Rough figures, taken from calculations and perturbed at random.

With approximate r2SCAN+rVV10, the work of separation for the DyH₂ (111) [Fm3̄m]/Zr₃GeO₈ (101) [I4̄2m] interface (remark: this method failed a lab check: work of separation) is 1.43 J/m².
Method: approximate r2SCAN+rVV10; property: work of separation; structure: C2/m NbTe2(20-1) on P63/mmc Zr(0001); value: about 2.1 J/m².
For a system consisting of Ru (0001) on fluorite-structured PbF₂ (111) (remark: this method failed a lab check: a work of adhesion's change between two substrates), the approximate r2SCAN+rVV10 work of separation is about 0.88 J/m².
For a system consisting of the Nb (100) [Im3̄m]/Cs₂ZrCl₆ (100) [Fm3̄m] interface (remark: this method failed a lab check: work of separation), the approximate r2SCAN+rVV10 work of separation is about 0.11 J/m².
